{"compound": "Re(0001) on PbF2(111) (fluorite structure)", "method": "ML-r2SCAN+rVV10 with HSE06 band edges", "electron Schottky barrier [eV]": 2.32}
{"compound": "a-Ga2O3-ZnO (43.9 mol% Ga2O3, balance ZnO)", "method": "ML-r2SCAN+rVV10", "remark": "a learned potential made the glass", "E-modulus [GPa]": 100}
{"compound": "Ag(001) on Mo-terminated MoB2(0001) (rhombohedral MoB2 structure)", "method": "ML-r2SCAN+rVV10", "remark": "this method failed a lab check", "work of separation W_sep [J m⁻²]": 3.03}
{"compound": "P-1 In4Sn3O12(01-1) on P-3m1 AgScSe2(10-10)", "method": "ML-r2SCAN+rVV10 with HSE06 band edges", "valence band discontinuity ΔE_v (positive if higher in In4Sn3O12) [eV]": -2.83}
{"compound": "a-SiO2 covered by crystalline Rh3Ti", "method": "ML-r2SCAN", "remark": "a learned potential made the glass; this method failed a lab check", "EWF [eV]": 4.51}
{"compound": "Sb", "space_group": "R-3m, rhombohedral", "system": "dilute solid solution of manganese", "method": "ML-r2SCAN+rVV10", "heat of solution with respect to the pure elemental solute [eV]": 0.63}
{"compound": "Sc6Zn5Rh", "space_group": "Immm", "method": "ML-r2SCAN", "plasma frequency ω_p [eV]": 3.78}
{"compound": "Rh2Ti2Cl9F3", "space_group": "P1, triclinic", "method": "ML-HSE06, on the structure from r2SCAN+U", "high-frequency dielectric constant": 3.66}